Predictions of a model fitted to DFT for possibly hypothetical materials

Task: estimate the ML-r2SCAN meta-GGA result for a film of Zr5Si3 on CdS(10-10).
Answer: interfacial energy -0.47 J/m2

Q: What does ML-HSE06 hybrid DFT give for W2BeMn8MgC4N6 (space group P-6m2, #187)?
A: The estimated band-gap energy is 0.00 eV.

Q: What does ML-r2SCAN, quasi-harmonic to first order give for Ti3NaN4 (space group R-3m, #166)?
A: The mean linear thermal expansion coefficient at 300 K from r2SCAN is 11.8 10⁻⁶/K.

Task: estimate the ML-r2SCAN+rVV10 with HSE06 band edges result for TiN(001) on LiYF4(101) (scheelite structure).
Answer: electron barrier height 2.59 eV

Task: estimate the ML-r2SCAN meta-GGA result for BaNdAl3O7 (space group R-3).
Answer: heat of formation -3.38 eV per atom

Task: estimate the ML-r2SCAN meta-GGA result for 62.1TiO2·29La2O3·9Y2O3 glass (remark: a learned potential made the glass).
Answer: static dielectric constant ε0 24.0

Q: What does ML-r2SCAN meta-GGA give for the (100) face of Tl2Sb4O11 (space group C2/c, #15)?
A: The surface energy is 0.67 J/m2.

Q: What does ML-r2SCAN+rVV10 with HSE06 band edges give for a Si3N4(10-10) (P31c)/LaAlO3(01-12) (R-3c) junction?
A: The valence band lineup (Si3N4 measured from LaAlO3) is 0.85 eV.

Task: estimate the ML-r2SCAN+rVV10 result for the Dy2O3(110) (Ia-3)/Sr2GeSe4(100) (Ama2) interface (remark: this method failed a lab check).
Answer: interfacial work of separation 0.84 J/m2

Q: What does ML-r2SCAN meta-GGA give for ZrHfOS (space group P-3m1, #164)?
A: The estimated band-gap energy is 0.00 eV.

Q: What does ML-r2SCAN+rVV10 give for Ti63Te37 glass (remark: a learned potential made the glass)?
A: The elastic modulus (E) is 65 GPa.

Q: What does ML-r2SCAN meta-GGA give for 30.7Al2O3·56.2HfO2·13.1TiO2 glass (remark: a learned potential made the glass)?
A: The static dielectric constant ε0 is 14.8.

Q: What does ML-r2SCAN meta-GGA give for 98HfO2·2Y2O3 glass (remark: a learned potential made the glass)?
A: The static dielectric constant ε0 is 19.2.

Q: What does ML-r2SCAN+rVV10 give for amorphous La44Sn28Hf24Al4 oxide (remark: a learned potential made the glass)?
A: The volumetric mass density is 6.93 g/cm^3.

Task: estimate the ML-r2SCAN meta-GGA result for In3Pd4Hf (space group I4/mmm, #139).
Answer: shear elastic modulus 41.7 GPa

Q: What does ML-r2SCANh give for ordered LiSn0.5Si0.5S2 (space group Cm, #8)?
A: The static dielectric constant κ is 24.2.